# Predictions of a model fitted to DFT for materials that may not exist

crystalline RuC on amorphous HfO2 by ML-r²SCAN (remark: a learned potential made the glass) -> unrelaxed work of separation 1.81 J/m²
largely disordered Pb₃Al gate on a-ZrO₂ by ML-r²SCAN (remark: a learned potential made the glass) -> unrelaxed work of separation 0.93 J/m²